Crystal & Symmetry & Case & Functional & Remark & Result \\
\hline
Sr4Zn3Ga6Cu15Ni24Ge25 (001) & P4/mmm, tetragonal & - & an ML model of the study of adsorption in HSE06+D4 (starting from r²SCAN's structures) & - & E_ads(O) from HSE06+D4 -0.03 eV \\
In5Se8 & P-42m, tetragonal & - & ML-r²SCAN+rVV10 & - & K_0 27.8 GPa \\
Ta2Zn4Ru3Rh4 & I4/m, tetragonal & - & ML-PBEsol & - & E_f -0.38 eV atom⁻¹ \\
Ag & P63/mmc & dilute Fe solute & ML-r2SCAN & - & solution energy relative to the elemental solute 1.22 eV \\
β-(In0.125Ga0.875)2O3/β-(Al0.375Ga0.625)2O3 heterojunction on β-Al1.25In0.5Ga0.25O3(010) & - & - & an ML model of a dielectric-dependent hybrid+SOC & this method failed a lab check & valence-band edge of β-In0.25Ga1.75O3 above that of β-Al0.75Ga1.25O3 -0.07 eV \\
Hg3MgS4 & R3c & - & ML-r²SCAN+rVV10 & - & estimated E_gap 0.57 eV \\
glassy Ge23Se52S25 & - & - & an ML model of a learned potential & - & density ρ 3.41 g/cm3 \\
BaCaCrBiO6 & P1, triclinic & - & ML-r2SCAN & - & m_h* 5.9 mₑ \\
Sm6WO12 & P63mc & - & ML-HSE06 & 4f levels left out & estimated E_gap 4.43 eV \\
Cr2VSe4 & C2/m & (20-1) surface, from the bulk band edges & ML-r2SCAN & - & VBM depth below vacuum 5.11 eV \\
glassy In19Ge27Si7Se47 & - & - & an ML model of a learned potential & - & density ρ 4.78 g/cm3 \\
LaSi2P6 & Cmc2_1, orthorhombic & interstitial silicon diffusion, ion charge: 3, path: the easiest & ML-r²SCAN on a learned potential's paths & - & migration barrier E_m 0.77 eV \\
amorphous Si71B11Al11Mg7 oxynitride with 60% N & - & - & ML-r²SCAN+rVV10 & a learned potential made the glass & ΔE_f -1.75 eV atom⁻¹ \\
Be3Ba on an a-Al2O3 substrate & - & - & ML-r2SCAN & a learned potential made the glass; this method failed a lab check & effective work function of the metal on the dielectric 3.24 eV \\
MgIrSn4 & Pn-3m & (110) surface & ML-r2SCAN & - & work function 4.08 eV \\
PbZnCoF6 & P-31c, trigonal & - & ML-HSE06 & - & electronic part of the relative permittivity (ε_el) 2.54 \\
C7H3BrN4 & P2_1/c, monoclinic & - & ML-r²SCAN+rVV10 & - & E_f 0.18 eV atom⁻¹ \\
CaTiSb(PO4)3 & R3c, rhombohedral & - & ML-r2SCAN & - & electronic part of the relative permittivity (ε_el) 3.40 \\
C(100) [Fd-3m] on top of PtSi(011) [Pnma] & - & - & ML-r²SCAN+rVV10 & this method failed a lab check & work of interfacial separation 3.40 J m⁻² \\
a-AlBO3/InGaP2 insulator-semiconductor interface & - & - & ML-r²SCAN with hybrid band edges & a learned potential made the glass; this method failed a lab check & electron injection barrier 3.39 eV \\
glassy Ga12As64Te24 & - & - & ML-r²SCAN+rVV10 & a learned potential made the glass & ΔE_f 0.01 eV atom⁻¹ \\
Pt13Ir8Ge2B6 & Fm-3m, cubic & - & ML-r2SCAN & - & K_0 271 GPa \\
glassy Mg22As23P55 & - & - & ML-r²SCAN+rVV10 & a learned potential made the glass & density ρ 3.29 g/cm3 \\
Ru(0001) coating on fluorite-structured CdF2(111) & - & - & ML-r²SCAN+rVV10 & this method failed a lab check & work of separation (WoS) 1.03 J m⁻² \\
titanium in hexagonal close-packed cobalt at 650 K & - & - & ML-r2SCAN & - & free energy of solute segregation to grain boundaries -0.31 eV \\
Li4PbSi2Se6 & C2, monoclinic & - & ML-HSE06 & - & estimated E_gap 2.53 eV \\
Y5VS4 & I4/m & - & ML-PBEsol & - & E_f -1.65 eV atom⁻¹ \\
ErAu/AlAs(001) metal-semiconductor junction & - & - & ML-r2SCAN & - & interfacial energy 0.01 J m⁻² \\
MnRhSe4 & P21/c & - & ML-r2SCAN & - & shear elastic modulus 55 GPa \\
aluminium & - & dilute-limit Sr incorporation & ML-r2SCAN & - & solution energy relative to the elemental solute 1.71 eV \\
Zn3GaAlSe6 & P2_1/m, monoclinic & neutral missing selenium atom, Se-rich growth conditions & ML-r²SCAN+rVV10 & - & defect formation energy 2.78 eV \\
GdSn2V8SbO28 & P-1, triclinic & at T = 300 K & ML-r2SCAN & - & isotopically pure lattice thermal conductivity 1.59 W m⁻¹ K⁻¹ \\